Neither calculated nor measured, every value below is a machine-learned model's estimate of what the named method would find. Some random noise has been added.

The ML-estimated r2SCAN value of the dopant segregation energy (best interface site relative to the semiconductor interior, negative if the interface is preferred) for PdSn₄ (relaxed from COD 1536196) on Si (110) with a substitutional Sb atom at the interface (remark: an idealized interface) is -1.1 eV.
For an interface between RhIn and Si (001) containing Zn at an interstitial site (remark: an idealized interface), the segregation energy (final minus initial energy as the dopant leaves the semiconductor interior for the best interface site) expected from ML-estimated r2SCAN is -2.0 eV.
Note on the Na_i defect in the interfacial region of Pd₂Ge/Si (111) (remark: an idealized interface): bulk-to-interface segregation energy with ML-estimated r2SCAN is about -0.9 eV.
At the ML-estimated r2SCAN level, the segregation energy (final minus initial energy as the dopant leaves the semiconductor interior for the best interface site) for substitutional C at the Sc₅Si₃/Si (111) interface (remark: an idealized interface) is -0.83 eV.
Our ML-estimated r2SCAN estimate of the solute segregation energy (energy with the dopant at its preferred interface site less that with it in the semiconductor) for a single Fe interstitial located at the Si (110)/VSi₂ boundary (remark: an idealized interface) is -2.2 eV.
What does ML-estimated r2SCAN give for the segregation energy of Al at a site normally held by Si at the junction of Ta₀.₉Nb₀.₁O₂.₅ and Si (001) (remark: an idealized interface; a learned potential made the glass)? -1.3 eV.
The solute segregation energy (energy with the dopant at its preferred interface site less that with it in the semiconductor) for In on the Si sublattice at the junction of W and Si (111) (remark: an idealized interface), according to ML-estimated r2SCAN, is about -1.0 eV.
